orthorhombic WTe2 (001) grown on rhombohedral MgPSe3 (0001)
functional: ML-r2SCAN+rVV10
remark: this method failed a lab check
separation work: 0.24 J/m^2